Estimates from a network trained on simulations for real and hypothetical materials.

At the ML model of a learned potential level, melt-quenched amorphous (Al2O3)0.264(SiO2)0.45(Sc2O3)0.178(La2O3)0.109 shows a mass density of 3.51 g/cc.

At the ML-r2SCAN level, the (Mg_Cu + Cu_Mg) defect complex in Mg14TiCrCuRu [Pm] (charge: 0) shows an antisite pair formation energy (nearby sites) of 0.25 eV.